Values estimated by a neural network for known or invented materials

Formula  Symmetry  Functional  Predicted minimum direct band gap [eV]
CsCuFe2Br8  C2/m  ML-HSE  1.67